Estimated by a model fitted to DFT

- K(110)/KCl(110) (rock salt structure): ML-estimated r2SCAN+rVV10 (remark: this method failed a lab check: a work of adhesion's change between two substrates) work of separation W_sep 0.32 J/m²
- P4/mmm TiAl(110) on I4/mcm Zr2Ni(101): ML-estimated r2SCAN+rVV10 work of separation W_sep 2.99 J/m²
- cubic HoRh(110)/hexagonal Ru2B3(10-12): ML-estimated r2SCAN+rVV10 work of separation W_sep 3.92 J/m²
- Ir(001)/SrO-ended SrTiO3(001) (cubic perovskite structure): ML-estimated r2SCAN+rVV10 (remark: this method failed a lab check: a work of adhesion's change between two substrates) work of separation W_sep 1.23 J/m²
- rhombohedral PtCoO2(11-20)/cubic TaN(100): ML-estimated r2SCAN+rVV10 work of separation W_sep 3.01 J/m²
- tetragonal IrO2(100)/tetragonal AgGaTe2(110): ML-estimated r2SCAN+rVV10 (remark: this method failed a lab check: work of separation) work of separation W_sep 1.45 J/m²
- tetragonal Fe2B(001)/orthorhombic CsCuO(100): ML-estimated r2SCAN+rVV10 (remark: this method failed a lab check: work of separation) work of separation W_sep 1.01 J/m²
- hexagonal YCo5(10-10)/hexagonal MoC(10-10): ML-estimated r2SCAN+rVV10 work of separation W_sep 4.46 J/m²